# Learned estimates of DFT results for possibly hypothetical materials

| Compound | Method | Remark | Ideal work of separation [J m⁻²] |
|---|---|---|---|
| Nb(110)–GeO2(110) (rutile structure) interface | ML-r²SCAN+rVV10 | this method failed a lab check | 2.7 |
| Nb(110)–TiSi(210) (FeB type) interface | ML-r²SCAN+rVV10 | this method failed a lab check | 3.8 |
| Rh(111)–Ru-terminated RuSi(111) (caesium chloride type) interface | ML-r²SCAN+rVV10 | this method failed a lab check | 4.3 |
| TiAl(101)–ZnWO4(010) (wolframite type) interface | ML-r²SCAN+rVV10 | this method failed a lab check | 1.7 |
| Al(001) on ReO3(110) (rhenium trioxide structure) | ML-r²SCAN+rVV10 | this method failed a lab check | 2.2 |
| Ir(111)–YSi(111) (CrB type) interface | ML-r²SCAN+rVV10 | this method failed a lab check | 3.9 |
| Ta(110)–WSi-terminated W5Si3(110) (W5Si3 type) interface | ML-r²SCAN+rVV10 | this method failed a lab check | 5.0 |
| Ag(111)–PbO(001) (litharge type) interface | ML-r²SCAN+rVV10 | this method failed a lab check | 0.6 |
| Rh(001)–SrVO3(110) (cubic perovskite type) interface | ML-r²SCAN+rVV10 | this method failed a lab check | 1.8 |
| Y(0001)–TiSi(001) (FeB type) interface | ML-r²SCAN+rVV10 | this method failed a lab check | 2.8 |
| CuAu(101)–BaO-terminated BaTiO3(001) (cubic perovskite type) interface | ML-r²SCAN+rVV10 | this method failed a lab check | 0.6 |
| Pb(111) on B-ended NbB2(0001) (aluminium diboride structure) | ML-r²SCAN+rVV10 | this method failed a lab check | 1.6 |
| Ba(110)–ThO2(110) (fluorite type) interface | ML-r²SCAN+rVV10 | this method failed a lab check | 1.0 |
| Na(110)–HfSiO4(100) (zircon type) interface | ML-r²SCAN+rVV10 | this method failed a lab check | 0.7 |
| Cd(0001)–Na2O(110) (antifluorite type) interface | ML-r²SCAN+rVV10 | this method failed a lab check | 0.8 |
| Zn(0001) on Sr-ended SrHfO3(010) (orthorhombic perovskite structure) | ML-r²SCAN+rVV10 | this method failed a lab check | 0.8 |
| Cu3Au(111) on SrVO3(110) (cubic perovskite structure) | ML-r²SCAN+rVV10 | this method failed a lab check | 0.9 |
| CuAu(101)–B-terminated ReB2(0001) (rhenium diboride type) interface | ML-r²SCAN+rVV10 | this method failed a lab check | 2.1 |
| CuAu(101)–Li-terminated LiAlO2(101) (γ-LiAlO2 type) interface | ML-r²SCAN+rVV10 | this method failed a lab check | 0.6 |
| Tl(0001)–B-terminated ScB2(0001) (aluminium diboride type) interface | ML-r²SCAN+rVV10 | this method failed a lab check | 2.0 |
| Mo(110)–Ta3N5(110) (pseudobrookite type) interface | ML-r²SCAN+rVV10 | this method failed a lab check | 2.7 |
| Pd(111)–K-terminated KMgF3(001) (cubic perovskite type) interface | ML-r²SCAN+rVV10 | this method failed a lab check | 0.4 |
| Tl(0001) on WSi-ended W5Si3(110) (W5Si3 structure) | ML-r²SCAN+rVV10 | this method failed a lab check | 1.9 |
| Co(0001)–Nb2C(01−11) (anti-CdI2 type) interface | ML-r²SCAN+rVV10 | this method failed a lab check | 4.0 |
| Pd(001)–Ta-terminated TaN(10−11) (tungsten carbide structure) interface | ML-r²SCAN+rVV10 | this method failed a lab check | 5.1 |
| Hf(0001)–BaF2(111) (fluorite type) interface | ML-r²SCAN+rVV10 | this method failed a lab check | 0.8 |
| W(110)–Sr-terminated SrVO3(001) (cubic perovskite type) interface | ML-r²SCAN+rVV10 | this method failed a lab check | 1.4 |
| Pt3Sn(111)–MgF2(110) (rutile type) interface | ML-r²SCAN+rVV10 | this method failed a lab check | 0.5 |
| Ir(001)–YF3(001) (β-YF3 type) interface | ML-r²SCAN+rVV10 | this method failed a lab check | 0.8 |
| Ni(111) on ZrC(001) (rock salt structure) | ML-r²SCAN+rVV10 | this method failed a lab check | 3.2 |
| CoAl(110) on NaF(001) (rock salt structure) | ML-r²SCAN+rVV10 | this method failed a lab check | 0.3 |
| RuAl(110) on IrO2(110) (rutile structure) | ML-r²SCAN+rVV10 | this method failed a lab check | 3.0 |